Ti2CCl2/MoSi2N4 monolayer contact by ML-r²SCAN+rVV10 with HSE06 band edges (remark: this method failed a lab check) -> Ec − EF at the interface 1.4 eV